Rough figures, taken from calculations and perturbed at random.

If you need the E_bind for B_Ga⁰ + Nᵢ⁺¹ -> (B_Ga-Nᵢ)⁺¹ (> 0 is attractive) for a B–N defect pair (B_Ga–Nᵢ) in wurtzite GaN (No. 186), approximate r2SCAN gives about 1.3 eV.
For a Ge–Ge defect pair (Ge_Al–Ge_Al) in α-Al₂O₃ (No. 167), the approximate HSE06 metastable transition level ε(0/-1) measured down from the CBM is about 2.14 eV.
Here the vacancy formation energy for Ni migration by the vacancy mechanism in Au (Fm-3m, fcc, on Au's site, paired with a vacancy of Au) (remark: 2 of the search's elastic bands or relaxations gave no result, which could hide a lower path) is given by approximate r2SCAN as about 0.52 eV.
For InBr(111) on top of Nd₂S₃(100) (remark: 4f levels left out), approximate r²SCAN+rVV10 with HSE06 band edges gives the CBO (film − the substrate) as 0.81 eV.
Using approximate r2SCAN, we find that the vacancy formation energy for diffusion of the In_Nb-V_Nb complex in bcc Nb (No. 229) is about 2.76 eV.
The approximate r²SCAN+rVV10 with HSE06 band edges value of the CBO (top layer − the bottom layer) for a bilayer with WSSe on top of W₀.₇₅Mo₀.₂₅S₂ is 0.40 eV.
If you need the upper bound on the 3D migration barrier for diffusion of interstitial Si in ordered crystalline InGaZnO₄ (No. 10, q=+4) (remark: In r2SCAN a form with the displaced host atom further from the guest, or the host further rearranged, lies up to 0.4 eV below the lowest compact form), approximate r2SCAN gives about 3.23 eV.
The E_bind for Y_Al⁰ + Zr_Al⁰ -> (Y_Al-Zr_Al)⁰ (> 0 is attractive) that approximate HSE06 assigns to an Y–Zr defect pair (Y_Al–Zr_Al) in 2H-AlN is about 0.32 eV.
If approximate HSE06 + spin-orbit coupling is used for the In₀.₇₅Al₀.₂₅As₀.₁₂₅Sb₀.₈₇₅/InSb heterojunction on InSb(001), the resulting VBO (first layer − the second layer) is -0.1 eV.
In approximate HSE06, the transition level ε(-1/-2) measured from the VBM associated with N vacancy in wurtzite AlN (P63mc) is 5.18 eV.
What does approximate r²SCAN+rVV10 with HSE06 band edges give for the VBO (film − the substrate) of CaMg₂Sb₂(0001) on top of Ge₂Sb₂Te₅(0001)? 0.3 eV.
The short answer is that the approximate r²SCAN with HSE06 band edges p-SBH for Pt₃In on a Ge(001) substrate (remark: this method failed its lab check) is -0.46 eV.
Checked the approximate HSE06 + spin-orbit coupling CBO (second layer − the first layer) for the Cd₀.₈₁₂₅Mg₀.₁₈₇₅S₀.₅Te₀.₅/Mg₀.₅Cd₀.₅Se heterojunction on ZnTe(001) and got about 0.1 eV.
The value we adopt for the approximate HSE06 + spin-orbit coupling CBO (second layer − the first layer) of the Ga₀.₅₆₂₅Al₀.₄₃₇₅Sb/Ga₀.₉₃₇₅Al₀.₀₆₂₅Sb heterojunction on InAs(001) is -0.2 eV.
